Ta5V5Cu3Si3 (space group F-43m), (111) surface by ML-r²SCAN → E_surf 2.52 J m-2
HfOs3B (space group Pm-3m), (221) surface by ML-r2SCAN+rVV10 → E_surf 3.49 J m-2